Within ML-DFT-r2SCAN, tetragonal Sn₄BiSb₅ in No. 139 is found to have an electron-phonon resistivity at 300 K of 13.2 μΩ-cm.
a-Si₀.₅₉Na₀.₂₄Al₀.₁₇O₁.₅₅₅ was studied in ML-r2SCAN with HSE06's shift (remark: a learned potential made the glass; this method failed a lab check), where its estimated Tauc optical gap equals 6.30 eV.
Within ML-DFT-r2SCAN, the (001) facet of sarabauite (CaSb₁₀O₁₀S₆) is found to have an ionisation energy of 5.75 eV.
A neutral vacancy on the Pd sublattice in orthorhombic LaMg₁₀Pd₂ in No. 69 (Pd-rich) was studied in ML-DFT-r2SCAN, where its E_form equals 2.38 eV.
Within an ML model of a learned potential, a-Si₀.₉₇Ti₀.₀₃OxNy (N/(N+O) = 0.23) is found to have a density of 2.47 g/cm3.
Within ML-DFT-r2SCAN, monoclinic NiNb₄S₈ in No. 11 is found to have an estimated band gap of 0.00 eV.
A neutral vacancy on the Se sublattice in rhombohedral Ca₃MgZn₂Se₆ in No. 160 (Se-rich) was studied in ML-r2SCAN+rVV10, where its E_form equals 3.88 eV.
Within ML-r2SCAN+rVV10 with HSE06 band edges, Fm-3m AgCl(100) on P63/mmc MoTe2(0001) is found to have a valence band step from MoTe₂ to AgCl of -0.55 eV.
Within ML-DFT-r2SCAN, orthorhombic NbNiAl in No. 38 is found to have an electron-phonon resistivity at 300 K of 73 μΩ-cm.
The (0001) facet of trigonal Mg₂U in No. 147 was studied in ML-DFT-r2SCAN, where its work function φ equals 3.53 eV.
TiAl3 on AlGaSb2(110) was studied in ML-r2SCAN with HSE06 band edges (remark: this method failed a lab check), where its Φ_Bn equals 0.37 eV.
Within ML-DFT-r2SCAN, the (010) facet of monoclinic RbPd₂P₂ in No. 15 is found to have a work function φ of 3.33 eV.